Estimated by a model fitted to DFT

Crystal	Theory	Remark	Result
Rh(001)/ε-TaN-structured TaN(112̄0) interface	estimated r2SCAN+rVV10	this method has passed no lab check, and failed one on pairs that react	separation work 3.1 J m-2
P63/mmc TiSe(10-10) on Pm-3m TaIr3(100)	estimated r2SCAN+rVV10	-	ideal work of separation (W_sep) 3.2 J m-2
monoclinic Ga₂O₃(100) with a ScSb(100) overlayer	estimated r2SCAN+rVV10	this method failed a lab check: work of separation	ideal work of separation (W_sep) 0.6 J m-2
IrF₃(101̄1) with a Nb₂Se(100) overlayer	estimated r2SCAN+rVV10	this method failed a lab check: work of separation	ideal work of separation (W_sep) 2.5 J m-2